Properties predicted by machine learning for real and hypothetical materials (not simulated directly)

TcBa on amorphous ZrO2 | ML-DFT (r2SCAN) (remark: a learned potential made the glass) | unrelaxed work of separation 2.50 J m-2